amorphous lanthanum bismuth silicon oxide (Bi/(La+Bi+Si) = 0.14, Si/(La+Bi+Si) = 0.12) / ML-DFT-r2SCAN (remark: a learned potential made the glass) / zero-frequency dielectric constant: 23.6
amorphous HfScZrON (31.6 at.% Hf, 4.6 at.% Sc, 1.9 at.% Zr, 38.4 at.% O and 23.6 at.% N) / ML-DFT-r2SCAN (remark: a learned potential made the glass) / zero-frequency dielectric constant: 24.0